Learned estimates of DFT results for materials that may not exist (not first-principles results)

With ML-HSE, we obtain for KLaTiS4 [P2_1/m] an estimated band gap of 3.0 eV.

With ML-HSE, we obtain for KAg2Ga3Sc4Po12 [P2_1] an estimated band gap of 0.9 eV.

Calculations on TlInAl2P4 [I-4] with ML-HSE yield an estimated band gap of 1.9 eV.

Calculations on Cu8ZnSn3O16 [P-4m2] with ML-HSE yield an estimated band gap of 0.4 eV.

With ML-HSE, we obtain for Sr4Sc12Sn3Se3S2 [C2/m] an estimated band gap of 0.0 eV.

Calculations on CoSn3O4 [R3m] with ML-HSE yield an estimated band gap of 1.6 eV.

With ML-HSE, we obtain for ordered Cs0.5Li0.5LaS2 [Cmcm] an estimated band gap of 2.9 eV.

With ML-HSE, we obtain for Mg31PtC48 [Cm] an estimated band gap of 1.6 eV.

With ML-HSE, we obtain for Ba2BiSbO6 [Fm-3m] an estimated band gap of 2.9 eV.

Calculations on K5GaCuPoO3 [P2_1/c] with ML-HSE yield an estimated band gap of 2.2 eV.

Calculations on Na2Sn2S5 [C2/c] with ML-HSE yield an estimated band gap of 2.4 eV.

With ML-HSE, we obtain for K2PaSe3 [C2/m] an estimated band gap of 2.6 eV.

Calculations on Y11GaAl12N24 [Pm] with ML-HSE yield an estimated band gap of 3.1 eV.

Calculations on La2TiPt3Ga4 [P-4m2] with ML-HSE yield an estimated band gap of 0.0 eV.

With ML-HSE, we obtain for Te6H9NO5S [P2_1] an estimated band gap of 3.0 eV.

Calculations on Ir4GaP [Pmc2_1] with ML-HSE yield an estimated band gap of 0.0 eV.